Calculated results with some random noise added

monoclinic HfO2, substitutional Ta on the Hf site next to Al occupying one Hf site | approximate HSE06 | binding energy with the Fermi level at the conduction band's bottom: -0.25 eV
wurtzite GaN, carbon at a gallium site paired with a phosphorus atom occupying a nitrogen site | approximate HSE06 (remark: C_Ga–P_N(+5) may not be converged; C_Ga–P_N can rearrange into a lower defect) | stabilization energy of the pair in C_Ga(+2) + P_N(+1) + 2 h⁺ → C_Ga–P_N(+5): 2.87 eV
4H-SiC, Be substituting for Si in the first coordination shell of one F atom in place of a host C atom | approximate HSE06 | complex binding energy, Be_Si(-2) + F_C(+3) → Be_Si–F_C(+1): 4.81 eV
β-Ga2O3 in C2/m, Fe on Ga's site next to Zn on Ga's site | approximate HSE06 | energy gain upon Fe_Ga(0) + Zn_Ga(0) → Fe_Ga–Zn_Ga(0): -0.05 eV
HfZrO4 in Pc, Ga on Hf's site next to Ti on Hf's site, an ordered alloy | approximate HSE06 | binding energy (positive if they attract) (Ga_Hf(-1) + Ti_Hf(0) → Ga_Hf–Ti_Hf(-1)): 0.43 eV
alpha-quartz SiO2, Sn on the Si sublattice paired with Ge substituting for Si at nearest-neighbour distance | approximate HSE06 | binding energy (positive if they attract) (between neutral defects): -0.21 eV
α-Al2O3, C on Al's site next to Ti on Al's site | approximate HSE06 (remark: C_Al–Ti_Al(-4) has rearranged away from the named sites; the host may rearrange around C_Al–Ti_Al(-4); the host may rearrange around C_Al(-3)) | binding energy (positive if they attract) (C_Al(-3) + Ti_Al(-1) → C_Al–Ti_Al(-4)): 1.11 eV